Surrogate-model predictions

With ML-estimated HSE06, we obtain for one N atom in place of a host Ga atom with a single Mn atom replacing Ga as its nearest neighbour in wurtzite GaN (remark: shallow levels aren't counted) a transition level above valence band (+2/+1) of 0.75 eV. With ML-predicted r2SCAN, we obtain for substitutional Se on the O sublattice diffusing with a O vacancy, q = +2 in wurtzite BeO an energy barrier for diffusion (excluding formation) of 3.22 eV. Calculations on Re substituting for Ce directly beside one H atom in an interstitial position in ceria (CeO2) (Fm-3m) with ML-predicted HSE06 (remark: shallow levels aren't counted) yield a E(0/-1) − E_VBM of 3.13 eV. Calculations on the nearest-neighbour pair of the As vacancy and P on the As sublattice in ZB GaAs with surrogate HSE06 yield a binding energy of the pair in charge state +1 of 0.14 eV. With ML-estimated HSE06, we obtain for the Lu-on-Zn substitution as a nearest neighbour of one C atom in an interstitial position in zinc-blende ZnS a binding energy (positive if they attract) (Lu_Zn(+1) + C_i(-1) → Lu_Zn–C_i(0)) of 1.17 eV. Calculations on a complex of Sn substituting for Hf and a Te atom occupying an O site in monoclinic HfO2 with ML-predicted HSE06 yield a binding energy for E_F pinned at the conduction band's bottom of 0.48 eV. Calculations on the first-neighbour pair formed by Y substituting for B and the N_B substitutional defect in bulk hexagonal BN with ML-predicted HSE06 (remark: shallow levels aren't counted) yield an energy of the 0/-1 transition below the conduction band bottom of 1.25 eV. Calculations on the Li_Ga-O_i pair in β-Ga2O3 with ML-predicted HSE06 yield a complex binding energy, Li_Ga(+1) + O_i(+1) → Li_Ga–O_i(+2) of 1.68 eV. With ML-predicted HSE06, we obtain for the Sb-on-C substitution immediately neighbouring a vacancy left by a missing Si atom in 4H-SiC a binding energy (positive if they attract) (Fermi level at the valence band's top) of 4.24 eV. With estimated HSE06, we obtain for a complex of an Al atom occupying a Ga site and a H atom at an interstitial site in In0.5Ga0.5As, with In and Ga in alternate (001) planes (the real alloy is mostly random) a defect-pair binding energy for Al_Ga(0) + H_i(+1) → Al_Ga–H_i(+1) of 0.06 eV. Calculations on a B_Si substitution next to an O atom occupying a Si site in α-quartz SiO2 (P3221) with ML-predicted HSE06 yield a Fermi-level-dependent binding energy at mid-gap of 0.81 eV. With ML-estimated HSE06, we obtain for W_i in the +4 charge state in rutile GeO2 an activation energy for migration of 2.21 eV. Calculations on interstitially diffusing Ta in charge state +2 in TiO2 (I41/amd) (anatase) with ML-r2SCAN yield a migration enthalpy of 1.54 eV. With ML-HSE06, we obtain for a complex of a Ga_Ca substitution and Li in place of one Ca atom in fluorite CaF2 an equilibrium binding energy at mid-gap of 0.64 eV. With surrogate r2SCAN, we obtain for the +4 state of interstitial W in HfSiO4 (zircon-type) a migration barrier of 1.14 eV. With surrogate HSE06, we obtain for an Al_Zn substitution next to interstitial K in crystalline InGaZnO4, with Ga and Zn ordered in rows a binding energy for all-neutral constituents of -0.37 eV.